Estimated by a model fitted to DFT

estimated r2SCAN+rVV10 gives a Sb2Te (0001)/Ni2Si (101) stack an interface separation energy of 1.49 J m⁻². estimated r2SCAN+rVV10 gives a CaSe (100)/SiO2 (100) (P41212) stack an interface separation energy of 1.61 J m⁻². estimated r2SCAN+rVV10 predicts that Pnnm Pd2B(110) on P-3m1 PtTe2(0001) has an interface separation energy of 1.29 J m⁻². estimated r2SCAN+rVV10 gives a cubic PbTiO3 (100)/YN (100) stack an interface separation energy of 1.41 J m⁻². estimated r2SCAN+rVV10 predicts that a Cs2S (100)/MgGeN2 (010) stack has an interface separation energy of 0.51 J m⁻². estimated r2SCAN+rVV10 gives a WB (112)/Al (111) stack an interface separation energy of 2.98 J m⁻². estimated r2SCAN+rVV10 gives a RuB2 (001)/Co2MnSn (100) stack an interface separation energy of 4.71 J m⁻². estimated r2SCAN+rVV10 gives the interface between Re (0001) and WO2 (111) (tugarinovite type) (remark: this method has passed no lab check, and failed one on pairs that react) a work of interfacial separation per unit area of 2.82 J m⁻². estimated r2SCAN+rVV10 predicts that Pm-3m HfRu(111) on Fm-3m Au(100) has an interface separation energy of 3.49 J m⁻². estimated r2SCAN+rVV10 gives F-43m SiC(100) on Fm-3m Ar(111) an interface separation energy of 0.12 J m⁻². estimated r2SCAN+rVV10 predicts that Pm-3n Cr3Si(110) on Imma BaAg2(011) has an interface separation energy of 2.29 J m⁻². estimated r2SCAN+rVV10 gives the interface between AgMg (110) and ReB2 (11−20) (rhenium diboride type) (remark: this method has passed no lab check, and failed one on pairs that react) a work of interfacial separation per unit area of 2.95 J m⁻². estimated r2SCAN+rVV10 gives a Pb (100)/CuBSe2 (101) stack (remark: this method failed a lab check: work of separation) an interface separation energy of 0.77 J m⁻². estimated r2SCAN+rVV10 predicts that the interface between CuAu (101) and TiN (110) (rock salt type) (remark: this method has passed no lab check, and failed one on pairs that react) has a work of interfacial separation per unit area of 2.59 J m⁻². estimated r2SCAN+rVV10 predicts that Pm-3m TmTl(110) on Cmc21 Si2N2O(110) (remark: this method failed a lab check: work of separation) has an interface separation energy of 2.24 J m⁻². estimated r2SCAN+rVV10 gives a NiAl (110)/SrBi2Ta2O9 (110) stack (remark: this method failed a lab check: work of separation) an interface separation energy of 1.04 J m⁻². estimated r2SCAN+rVV10 gives a VRh3 (111)/NaErS2 (10-14) stack (remark: this method failed a lab check: work of separation) an interface separation energy of 1.57 J m⁻². estimated r2SCAN+rVV10 predicts that a cubic ZnS (110)/AlSb (110) stack has an interface separation energy of 0.46 J m⁻². estimated r2SCAN+rVV10 predicts that a Pd (110)/InP (111)A stack (remark: this method failed a lab check: work of separation) has an interface separation energy of 3 J m⁻². estimated r2SCAN+rVV10 predicts that a PtTe (0001)/AuZn (111) stack has an interface separation energy of 1.09 J m⁻². estimated r2SCAN+rVV10 gives an YGe3 (021)/Sr2Ta2O7 (010) stack (remark: this method failed a lab check: work of separation) an interface separation energy of 0.53 J m⁻². estimated r2SCAN+rVV10 gives a PrB6 (111)/Mg2GeO4 (111) stack (remark: this method failed a lab check: work of separation) an interface separation energy of 2.03 J m⁻². estimated r2SCAN+rVV10 gives an Ir3Si (101)/Nb6C5 (11-1) stack an interface separation energy of 4.09 J m⁻². estimated r2SCAN+rVV10 gives a NdB6 (111)/CaCO3 (0001) stack (remark: this method failed a lab check: work of separation) an interface separation energy of 0.69 J m⁻². estimated r2SCAN+rVV10 predicts that Imm2 Cu2GeTe3(101) on Pm-3n V3Sn(111) has an interface separation energy of 3.24 J m⁻². estimated r2SCAN+rVV10 gives a NdHg (111)/ScPd3 (111) stack an interface separation energy of 2.82 J m⁻². estimated r2SCAN+rVV10 predicts that a SnO2 (100)/Na2S (111) stack has an interface separation energy of 0.56 J m⁻². estimated r2SCAN+rVV10 predicts that a RbTmS2 (0001)/MgO2H2 (0001) stack has an interface separation energy of 0.2 J m⁻². estimated r2SCAN+rVV10 predicts that a Si3Ge (110) [diamond structure (100)]/CaWO4 (001) stack has an interface separation energy of 1.45 J m⁻². estimated r2SCAN+rVV10 predicts that a hexagonal NbN (10-10)/ScTaO4 (110) stack (remark: this method failed a lab check: work of separation) has an interface separation energy of 1.19 J m⁻². estimated r2SCAN+rVV10 predicts that P63/mmc PtSb(10-10) on Pnma Cr3C2(001) has an interface separation energy of 2.46 J m⁻². estimated r2SCAN+rVV10 predicts that a Ti3O (0001)/NbB2 (0001) stack has an interface separation energy of 8.08 J m⁻².